Properties predicted by machine learning

MgGa2 (P63/mmc); ML-DFT (r2SCAN); electron-phonon resistivity at 300 K: 20 μΩ-cm
cubic PbS(100) with a bcc V(110) overlayer; ML-r2SCAN+rVV10 with HSE06 band edges (remark: this method failed a lab check); Schottky barrier to the conduction band: 0.0 eV